Values estimated by a neural network for known or invented materials.

With ML-r2SCAN, we obtain for amorphous Co31Fe60B9 (remark: a learned potential made the glass) a formation energy of 0.06 eV/atom.

With ML-HSE06 on a learned potential's paths, we obtain for La vacancy (V_La) diffusion in La2TeO6 (space group P2_1/c, No. 14) (ion charge: 3, path: the easiest) an activation energy for migration of 1.82 eV.

Calculations on ScZr2O4(AsO4) (space group I-42m, No. 121) with ML-r2SCAN yield an estimated bandgap of 4.35 eV.

With ML-G0W0 with spin-orbit coupling, we obtain for TlAl3Te6 (space group P21) an estimated bandgap of 1.66 eV.

With ML-r²SCAN+rVV10 with HSE06 band edges, we obtain for orthorhombic RuAs2 (010) grown on rhombohedral RbLuSe2 (0001), fit 2 an Ev(film) - Ev(substrate) of -0.79 eV.

With ML-r²SCAN+rVV10, we obtain for Ca2TeSe (space group Fd-3m) a hole effective mass mp* of 0.67 m0.

Calculations on SeAsP2 (space group Cm, No. 8) with ML-r²SCAN and r²SCAN+rVV10 yield a static dielectric constant κ of 10.0.

Calculations on C19H18O3 (space group P-1, No. 2) with ML-r²SCAN+rVV10 yield an E_f of -0.15 eV/atom.

Calculations on cubic MgO (100) deposited on tetragonal HfSiO4 (100) with ML-r²SCAN+rVV10 (remark: this method failed a lab check) yield an ideal work of separation of 1.04 J m-2.

Calculations on the (201) surface of U2Ru5In (space group Pbam) with ML-r2SCAN yield a specific surface energy of 1.75 J m-2.

With ML-HSE06 + spin-orbit coupling, we obtain for the junction between MgS and In0.0625Al0.4375Ga0.5As0.5P0.5 (substrate: InP(001)) (remark: this method failed a lab check) an Ec(second layer) - Ec(first layer) of -0.52 eV.

With ML-RPBE, we obtain for a (0001) slab of Ta7B2 (space group P312, No. 149) an energy of nitrogen adsorption with the revised Perdew–Burke–Ernzerhof (RPBE) functional of -2.46 eV.